ML-HSE06 gives Sn₂In₂Zn₃Sr₆Se₁₆ (P1̄) a predicted Eg of 2.21 eV.

ML-HSE06 predicts that CuCo₂TeSe₄ (I4̄2d) has a predicted Eg of 0.00 eV.

ML-HSE06 predicts that NiCaF₄ (P2₁/c) has a predicted Eg of 6.49 eV.

ML-HSEsol predicts that ordered AgMg₁.₈₇₅Hg₀.₁₂₅AlTe₄ (I4̄) has a predicted Eg of 2.39 eV.

ML-HSE06 gives Y4Ta21In3BiTe9 (R-3m) a predicted Eg of 0.00 eV.

an ML model of an optimally tuned hybrid with spin-orbit coupling gives RuFe₇Se₁₆ (Pc) a predicted Eg of 1.13 eV.

ML-HSE06 predicts that Pd₁₁TaGaSe₆S₁₈ (P6₃/mcm) has a predicted Eg of 0.17 eV.

ML-HSE06 predicts that C₁₀H₂₀O₇ (P1̄) has a predicted Eg of 6.88 eV.

ML-G0W0 with spin-orbit coupling gives In₄GeO₈ (I4̄) a predicted Eg of 3.04 eV.

ML-GW (G₀W₀@r²SCAN) gives BeAs₂ (C2/c) a predicted Eg of 1.21 eV.

an ML model of an optimally tuned hybrid gives Ge₂O₇B₂ (R3̄) a predicted Eg of 8.15 eV.

ML-HSE06 gives CaCoPO₅H (P1̄) a predicted Eg of 4.76 eV.

ML-HSE06 predicts that Rh₇Rb₇NF₄₅ (C222₁) has a predicted Eg of 1.76 eV.

ML-HSE06+D3 gives ZrTaCu2SnAs (P21) a predicted Eg of 0.00 eV.

ML-HSEsol gives RuZn₈Ag₁₆Si₇Se₂₄S₈ (Cm) a predicted Eg of 1.21 eV.

ML-HSE06 gives ZnMg₂Te₃ (I4/mmm) a predicted Eg of 0.11 eV.

ML-HSE06 gives PuSrTlTe₃ (Cm) a predicted Eg of 1.47 eV.

ML-DD-r²SCANH with spin-orbit coupling predicts that Na4Ba3CaTi4Ta4O24 (Cm) has a predicted Eg of 4.10 eV.

ML-DD-RSH-CAM with spin-orbit coupling predicts that BaSrAg4Te4 (I222) has a predicted Eg of 1.30 eV.

ML-HSE06 predicts that Rb2GeLa6SnO6 (Fm-3m) has a predicted Eg of 0.00 eV.

ML-HSE06 gives lead titanium oxide (Pmna) a predicted Eg of 3.42 eV.

ML-HSE06 predicts that Li₂ClF (P4/nmm) has a predicted Eg of 8.22 eV.

ML-HSE06 gives MoCaLiO₄Cl (Pmc2₁) a predicted Eg of 5.30 eV.

ML-HSE06 predicts that LaNaSe₂ (I4₁/amd) has a predicted Eg of 2.74 eV.